Al3As2Ir2 (C2/m) by ML-r²SCAN -> volume-normalised absorption cross-section of a small spherical particle in water over 700–1350 nm 6.67 μm²/μm³
AlAuLa2Rh (P2_1/m) by ML-r²SCAN -> volume-normalised absorption cross-section of a small spherical particle in water over 700–1350 nm 5.78 μm²/μm³